Estimated by a model fitted to DFT

Pm-3m NbIr3(100) on Fd-3m C(100) by ML-estimated r²SCAN+rVV10 (remark: this method failed a lab check: work of separation) -> work of separation W_sep 6 J m⁻²
Fm-3m Pd(110) on Fm-3m MgO(100) by ML-estimated r²SCAN+rVV10 (remark: this method failed a lab check: work of separation) -> work of separation W_sep 1.1 J m⁻²
Fm-3m Yb(111) on Fm-3m BaF2(111) by ML-estimated r²SCAN+rVV10 (remark: this method failed a lab check: work of separation) -> work of separation W_sep 0.6 J m⁻²
MgSb₂O₆(100) (P4₂/mnm)/BaNiF₆(112̄0) (R3̄m) junction by ML-estimated r²SCAN+rVV10 -> work of separation W_sep 0.4 J m⁻²